ML-DFT-r2SCAN predicts that a dilute Ir solute in Al (Fm-3m) has a heat of solution from its element of -2.21 eV.
ML-r2SCAN+rVV10 gives monoclinic Ir2Te3Se3 (P21) (remark: without LO-TO splitting) a highest zone-center phonon of 233 cm⁻¹.
ML-DFT-r2SCAN predicts that hexagonal Ta3GaB4S2 (P-6m2) has a formation energy of -0.75 eV per atom.
ML-r2SCAN+rVV10 predicts that GeSiS4 (P-4m2) (at 300 K) has an isotopically pure lattice thermal conductivity of 23.3 W/(m K).
ML-HSE06 + spin-orbit coupling predicts that the interface of In0.9375Ga0.0625As0.5625P0.4375 with AlSb on a (110) InP substrate (remark: this method failed a lab check) has an electron barrier from the first layer into the second of 0.67 eV.
ML-r2SCAN+rVV10 gives a-Bi0.51Sr0.3Mg0.19Ox (remark: a learned potential made the glass) a density of 6.47 g/cm³.
ML-DFT-r2SCAN gives rhombohedral Cd4FeSe5 (R3m) an estimated band gap of 0.52 eV.
ML-r2SCAN+D4 gives hexagonal CaSiTeO6 (P6322) a bulk modulus of 132 GPa.
ML-DFT-r2SCAN gives hexagonal lutetium monotelluride (P63/mmc) a shear modulus of 32.8 GPa.
ML-HSE06 + spin-orbit coupling gives the interface of InxAl1−xSb (x = 0.0625) with Al0.625Ga0.375As0.0625Sb0.9375 on a (110) MgSe0.1875Te0.8125 substrate (remark: this method failed a lab check) a hole barrier from the first layer into the second of -0.15 eV.
ML-HSE06 + spin-orbit coupling gives GaAs0.5625P0.4375/InAs on GaAs(110) (remark: this method failed a lab check) a hole barrier from the first layer into the second of -0.58 eV.
an ML model of a learned potential predicts that a-Te0.42Ge0.18S0.18Mg0.14Sb0.08 has a density of 4.68 g/cm³.
ML-DFT-r2SCAN predicts that Ca2Pd3AlAs4 (P-4m2) has a plasma frequency of 3.45 eV.
ML-DFT-r2SCAN predicts that amorphous SiO2/HfO2 with a mixed-oxide dipole layer (75% Rb, 25% Sr) (remark: a learned potential made the glass; this method failed a lab check; the HfO2 is largely crystalline) has a threshold shift of -2.014 V.
ML-DFT-r2SCAN gives amorphous aluminum silicon boron oxynitride (Al0.66Si0.29B0.05O1.077N0.378) (remark: a learned potential made the glass) a static dielectric constant of 7.9.
ML-DFT-r2SCAN gives amorphous Co72B13Zr8Nb7 (remark: a learned potential made the glass) a formation energy of -0.02 eV/atom.
ML-DFT-r2SCAN gives Y2CaBi2 (I4/mmm) a bulk modulus of 49.0 GPa.
ML-r2SCAN+U gives orthorhombic K4V7SnP9O36 (Cmcm) an estimated band gap of 1.05 eV.
ML-DFT-HSE06 gives orthorhombic NaAlTe2 (Fdd2) an electronic permittivity of 5.28.
ML-r2SCAN+U gives triclinic Ga2Zn8O11 (P-1) an estimated band gap of 1.63 eV.
ML-r2SCAN+rVV10 gives monoclinic Ba13HfSc2As24 (C2/m) a formation energy of -1.13 eV per atom.
ML-HSE06 + spin-orbit coupling predicts that AlSb/MgS on InAs(001) (remark: this method failed a lab check) has a hole barrier from the first layer into the second of 2.40 eV.
ML-DFT-r2SCAN predicts that amorphous Al65Si35 oxynitride with 28% N (remark: a learned potential made the glass) has a formation energy of -2.46 eV/atom.
ML-DFT-r2SCAN predicts that the interface between Ta2Ni and AlGaN2(10-10) has an interface energy of 1.21 J/m².
ML-r2SCAN+rVV10 predicts that orthorhombic SrZnCdAsN (Cmc21) has a hole mass of 0.42 m_e.
ML-r2SCAN with HSE06 band edges gives the interface between YH2 and Ge(111) (remark: this method failed a lab check) an electron barrier of 0.40 eV.
ML-r2SCAN+rVV10 gives Sr0.53Sb0.4Ta0.07 metallic glass (remark: a learned potential made the glass) a formation energy of -0.73 eV/atom.
ML-r2SCAN+rVV10 with HSE06 band edges predicts that Fm-3m Mg2Si(110) on Fm-3m CaS(100) has a valence offset (film less substrate) of 2.57 eV.
ML-r2SCANh gives rhombohedral Rb3CoS2 (R-3c) an estimated band gap of 2.16 eV.
ML-DFT-r2SCAN gives monoclinic RbCs5H6 (C2/m) an electron effective mass of 0.50 electron masses.
ML-r2SCAN, over all directions predicts that cubic Tb2Si3Se9 (I-43m) has an electron effective mass of 1.16 electron masses.
ML-DFT-r2SCAN gives In2HfF11 (Ibam) a static dielectric constant of 9.0.